According to ML-HSE06, BeLi2GeO4(001) in C2221, orthorhombic (from the bulk band edges) has an ionization energy of 7.9 eV.
At the ML-r²SCAN, quasi-harmonic to first order level, TiSrO3 in R-3, rhombohedral shows a mean linear thermal expansion at 300 K by r2SCAN of 9 10⁻⁶/K.